Machine-learning estimates, not calculations

compound	functional	remark	result
CrB (111) [Cmcm] on top of AlInAs₂ (112) [P4̄m2] [zincblende (110)]	ML-r²SCAN+rVV10	this method failed a lab check: work of separation	work per unit area to separate the interface into two free surfaces 1.67 J/m²
PtCoO₂ (011̄2) [R3̄m] on top of Pd₃S (111) [Cmcm]	ML-r²SCAN+rVV10	-	work per unit area to separate the interface into two free surfaces 1.97 J/m²
FePd (001) [P4/mmm] on top of TaIr₃ (110) [Pm3̄m]	ML-r²SCAN+rVV10	-	work per unit area to separate the interface into two free surfaces 5.83 J/m²
Pm-3n Nb3Sn(100) on P6/mmm BaAg5(11-21)	ML-r²SCAN+rVV10	-	work per unit area to separate the interface into two free surfaces 2.5 J/m²
MgPdF₆ (011̄2) [R3̄] on top of Li₂CN₂ (101) [I4/mmm]	ML-r²SCAN+rVV10	-	work per unit area to separate the interface into two free surfaces 0.75 J/m²
Ta₂C (0001) [P3̄m1] on top of NbPd₃ (001) [I4/mmm]	ML-r²SCAN+rVV10	-	work per unit area to separate the interface into two free surfaces 5.5 J/m²
TbHg (111) [Pm3̄m] on top of W₂C (010) [Pbcn]	ML-r²SCAN+rVV10	-	work per unit area to separate the interface into two free surfaces 3.85 J/m²
Pm-3m KMnF3(100) on P21/c NdS2(010)	ML-r²SCAN+rVV10	-	work per unit area to separate the interface into two free surfaces 0.97 J/m²
Ta₂Ni (211) [I4/mcm] on top of NbN (100) [Fm3̄m]	ML-r²SCAN+rVV10	-	work per unit area to separate the interface into two free surfaces 3.39 J/m²
Fm-3m Cu(111) on I4/mmm In(001)	ML-r²SCAN+rVV10	-	work per unit area to separate the interface into two free surfaces 2.02 J/m²
Pnma PbBr2(001) on P63/mmc MoTe2(0001)	ML-r²SCAN+rVV10	-	work per unit area to separate the interface into two free surfaces 0.25 J/m²
SrVO₃ (110)–Sc (0001) interface	ML-r²SCAN+rVV10	this method has passed no lab check, and failed one on pairs that react	reversible work per unit area to separate the interface into two free surfaces 3.38 J/m²
TaN (101̄1) [P6̄2m] on top of Ta₅Si₃ (101) [I4/mcm]	ML-r²SCAN+rVV10	-	work per unit area to separate the interface into two free surfaces 3.68 J/m²
Ni (110) [Fm3̄m] on top of Ir₄Si₅ (101̄) [P2₁/m]	ML-r²SCAN+rVV10	-	work per unit area to separate the interface into two free surfaces 3.82 J/m²
Sc₅Si₃ (0001) [P6₃/mcm] on top of KHoS₂ (0001) [R3̄m]	ML-r²SCAN+rVV10	this method failed a lab check: work of separation	work per unit area to separate the interface into two free surfaces 1.21 J/m²
TiRu (111) [Pm3̄m] on top of PrAlO₃ (011̄2) [R3̄c]	ML-r²SCAN+rVV10	this method failed a lab check: work of separation	work per unit area to separate the interface into two free surfaces 2.15 J/m²
LiH (100) [Fm3̄m] on top of Bi₂O₂S (110) [Pnnm]	ML-r²SCAN+rVV10	-	work per unit area to separate the interface into two free surfaces 0.61 J/m²
LaMg (110) [Pm3̄m] on top of Ca₃WO₆ (001) [P2₁/c]	ML-r²SCAN+rVV10	this method failed a lab check: work of separation	work per unit area to separate the interface into two free surfaces 1.36 J/m²
P3121 AlAsO4(0001) on P63/mmc GaSe(0001)	ML-r²SCAN+rVV10	-	work per unit area to separate the interface into two free surfaces 0.35 J/m²
Ta (110) [Im3̄m] on top of BaSnF₆ (112̄0) [R3̄]	ML-r²SCAN+rVV10	this method failed a lab check: work of separation	work per unit area to separate the interface into two free surfaces 2.6 J/m²
PtSi (011)–Mg (0001) interface	ML-r²SCAN+rVV10	this method has passed no lab check, and failed one on pairs that react	reversible work per unit area to separate the interface into two free surfaces 1.97 J/m²
Pnnm OsSb2(010) on Pm-3m CsHgF3(100)	ML-r²SCAN+rVV10	-	work per unit area to separate the interface into two free surfaces 1 J/m²
Sr₂TiO₄ (001) [I4/mmm] on top of La₃TaO₇ (100) [Cmcm]	ML-r²SCAN+rVV10	-	work per unit area to separate the interface into two free surfaces 0.91 J/m²
P6/mmm NbAu2(10-11) on P21/m TaSe3(001)	ML-r²SCAN+rVV10	-	work per unit area to separate the interface into two free surfaces 1.42 J/m²